monoclinic Rh9Y2Ba (C2/m) / ML-r2SCAN / shear elastic modulus: 57 GPa
orthorhombic WC4O4 (Ibam) / ML-r2SCAN+rVV10 / electron effective mass: 2.1 m0
tetragonal Cd2OTe(110) (I-42d), from the bulk band edges / ML-HSE06 / E_vac − E_VBM: 5.6 eV
a-Ba0.6Si0.4O1.2N0.13/monolayer WSe2 / ML-r2SCAN with hybrid band edges (remark: a learned potential made the glass; this method failed a lab check) / electron tunneling barrier: 2.8 eV
Si0.65K0.23Ge0.12O1.66 glass / ML-r2SCAN+rVV10 (remark: a learned potential made the glass) / formation energy relative to the pure elements: -2.7 eV per atom
S0.46Ga0.28Ti0.17Se0.09 glass / ML-r2SCAN+rVV10 (remark: a learned potential made the glass) / Young's modulus E: 54 GPa
rhombohedral elemental antimony (Sb) (R-3m), isolated Mo solute atom / ML-r2SCAN+rVV10 / solution energy relative to the elemental solute: 2.3 eV
bilayer LuS3 / ML-r2SCAN+rVV10 (remark: this method failed a lab check) / ideal work of separation: 0.35 J m-2
Nb3Sn(110) [Pm-3n] on top of K2MgH4(001) [I4/mmm] / ML-r2SCAN+rVV10 with HSE06 band edges (remark: this method failed a lab check) / ΦBn: 1.1 eV
rhombohedral In2LaNaCl6 (R3) / ML-r2SCAN+rVV10 / electron effective mass: 15 m0
orthorhombic AlZnON (Pmc2_1), Si substitutional on Al / ML-DD-RSH-CAM (remark: further charges may be stable) / (+/0) CTL above the VBM: 4.4 eV
PaO(AlO3) (P-1), (100) surface / ML-r2SCAN+rVV10 / E_vac − E_VBM: 7.1 eV
La2ZrAs2Pb3O13 (P21) / ML-HSE06 / total (electronic + ionic) dielectric constant: 30
orthorhombic C15H12S4 (P2_12_12) / ML-r2SCAN+rVV10 / effective hole mass: 7 m0
CuAlS2(101) [I-42d]/BaMg2Bi2(10-11) [P-3m1] heterojunction / ML-r2SCAN+rVV10 with HSE06 band edges / Ev(film) - Ev(substrate): -1.9 eV
Fe(110) on top of SrO(110) / ML-r2SCAN+rVV10 with HSE06 band edges / ΦBn: 1.2 eV
cubic V4Mn3GdO12(100) (Im-3) / ML-RPBE / RPBE ΔE_ads(*H): -0.3 eV
trigonal AuVHf (P3m1) / ML-r2SCAN / shear elastic modulus: 56 GPa
silicon aluminum oxynitride glass (Si0.95Al0.05O0.223N1.168) / ML-r2SCAN+rVV10 (remark: a learned potential made the glass) / mass per unit volume: 3.0 g/cm³
Mo3Re–a-Al2O3 interface / ML-r2SCAN (remark: a learned potential made the glass; this method failed a lab check) / EWF: 4.0 eV
orthorhombic iron(III) phosphide (FeP) (Pnma) / ML-r2SCAN (remark: without LO-TO splitting) / ω_max(Γ): 461 cm^-1
RbLaO2(0001) [R-3m]/ZnGa2O4(100) [Fd-3m] heterojunction / ML-r2SCAN+rVV10 with HSE06 band edges / Ev(film) - Ev(substrate): 2.9 eV
Ag3SSe4 (P-43m), (110) surface / ML-BEEF-vdW, on RPBE's structures / H adsorption energy (BEEF-vdW): -0.2 eV
Cd3BeS4 (I-42m), As on Cd's site / an ML model of the study of a defect (r2SCAN, against HSE06's band edges) (remark: further charges may be stable) / ΔHf of the defect at EF = E_VBM + Eg/2 in its most favorable growth limit: 1.2 eV
BaMnN3 (Cmcm) / ML-r2SCAN / shear elastic modulus: 34 GPa
monolayer HfS2/PtTe2 interface / ML-r2SCAN+rVV10 / Wad (unrelaxed): 0.3 J m-2
V10Se21S7Cl4 (Cm) / ML-r2SCAN / bulk modulus B: 21 GPa
monoclinic zirconium oxide (ZrO2) (P2_1/c), Cl substitutional on O / ML-r2SCAN (remark: further charges may be stable) / (+/0) CTL above the VBM: 4.8 eV
silicon yttrium oxynitride glass (Si0.67Y0.33O0.665N0.78) / ML-r2SCAN+rVV10 (remark: a learned potential made the glass) / mass per unit volume: 3.8 g/cm³
monolayer α-In2Se3 (octahedral In down)/W(100) interface / ML-r2SCAN+rVV10 / Wad (unrelaxed): 5.5 J m-2
TbNiSb(100) [F-43m] with a Ga7Te10(01-12) [R32] overlayer / ML-r2SCAN+rVV10 (remark: this method failed a lab check) / work of separation W_sep: 1.4 J m-2
monoclinic FeMgCs6O5 (P2_1/c) / ML-r2SCAN+U / effective hole mass: 21 m0